Machine-learning estimates, not calculations

When orthorhombic ZrPtGe(001) grown on hexagonal PtSb(10-11) is calculated with ML-estimated r²SCAN+rVV10, the work of separation W_sep is 2.88 J m-2.
We ran ML-estimated r²SCAN+rVV10 on cubic LaRh2(111) grown on cubic Co2FeAl(111) and found that its work of separation W_sep is 3.19 J m-2.
When tetragonal LaCuOS(001) grown on cubic BeTe(100) is calculated with ML-estimated r²SCAN+rVV10, the work of separation W_sep is 1.63 J m-2.
We ran ML-estimated r²SCAN+rVV10 on cubic MgCu2(111) grown on tetragonal SeO2(100) (remark: this method failed a lab check: work of separation) and found that its work of separation W_sep is 3.04 J m-2.
We ran ML-estimated r²SCAN+rVV10 on Fm-3m YH2(110) on R-3m CdCN2(01-12) (remark: this method failed a lab check: work of separation) and found that its work of separation W_sep is 1.55 J m-2.
We ran ML-estimated r²SCAN+rVV10 on cubic NiSi2(111) grown on monoclinic Ta2O5(110) (remark: this method failed a lab check: work of separation) and found that its work of separation W_sep is 1.15 J m-2.
When tetragonal NbP(001) grown on orthorhombic Si2N2O(110) is calculated with ML-estimated r²SCAN+rVV10 (remark: this method failed a lab check: work of separation), the work of separation W_sep is 2.68 J m-2.
We ran ML-estimated r²SCAN+rVV10 on Bi(0001) on Al2O3(01−12) (corundum structure) (remark: this method failed a lab check: a work of adhesion's change between two substrates) and found that its work of separation W_sep is 0.36 J m-2.
When cubic ZrB12(110) grown on cubic CdTe(110) is calculated with ML-estimated r²SCAN+rVV10 (remark: this method failed a lab check: work of separation), the work of separation W_sep is 1.14 J m-2.
We ran ML-estimated r²SCAN+rVV10 on monoclinic TaSb2(20-1) grown on tetragonal Cs2HgO2(110) (remark: this method failed a lab check: work of separation) and found that its work of separation W_sep is 0.42 J m-2.
We ran ML-estimated r²SCAN+rVV10 on orthorhombic Ru5Si3(100) grown on cubic Fe(110) and found that its work of separation W_sep is 4.44 J m-2.
We ran ML-estimated r²SCAN+rVV10 on cubic ErMg(111) grown on rhombohedral CaCN2(01-12) (remark: this method failed a lab check: work of separation) and found that its work of separation W_sep is 1.03 J m-2.
When cubic ZrB12(111) grown on hexagonal Ti2AlN(0001) is calculated with ML-estimated r²SCAN+rVV10, the work of separation W_sep is 8.42 J m-2.
When P63mc Ru7B3(0001) on Pm-3m LaCd(100) is calculated with ML-estimated r²SCAN+rVV10, the work of separation W_sep is 3.98 J m-2.
When cubic Rh(110) grown on cubic K(100) is calculated with ML-estimated r²SCAN+rVV10, the work of separation W_sep is 1.56 J m-2.
When tetragonal NbAs(001) grown on tetragonal BaHBr(001) is calculated with ML-estimated r²SCAN+rVV10 (remark: this method failed a lab check: work of separation), the work of separation W_sep is 0.97 J m-2.
We ran ML-estimated r²SCAN+rVV10 on cubic Ir(111) grown on hexagonal Nb2AlC(0001) and found that its work of separation W_sep is 6.32 J m-2.
When tetragonal SnO2(110) grown on cubic BP(110) is calculated with ML-estimated r²SCAN+rVV10, the work of separation W_sep is 1.54 J m-2.
When trigonal CaZn2As2(0001) grown on cubic ZnSe(111)A is calculated with ML-estimated r²SCAN+rVV10, the work of separation W_sep is 0.83 J m-2.
When orthorhombic PdSi(011) grown on cubic HfRu(110) is calculated with ML-estimated r²SCAN+rVV10, the work of separation W_sep is 3.73 J m-2.
When HfC(110) with a Mg(0001) overlayer is calculated with ML-estimated r²SCAN+rVV10 (remark: this method has passed no lab check, and failed one on pairs that react), the work of separation W_sep is 2.99 J m-2.
When tetragonal Zr3Te(101) grown on TaN(10-11) [P-6m2] is calculated with ML-estimated r²SCAN+rVV10, the work of separation W_sep is 3.32 J m-2.
We ran ML-estimated r²SCAN+rVV10 on tetragonal WSi2(001) grown on orthorhombic AlTaO4(010) (remark: this method failed a lab check: work of separation) and found that its work of separation W_sep is 1.87 J m-2.
When tetragonal Sr4P2O(001) grown on monoclinic MgV2O6(001) is calculated with ML-estimated r²SCAN+rVV10, the work of separation W_sep is 1.33 J m-2.